# Estimates from a network trained on simulations for materials that may not exist (not calculations)

tetragonal Ni4HfSc3 (I4/mmm, no. 139)
functional: ML-r²SCAN
estimated band gap: 0.0 eV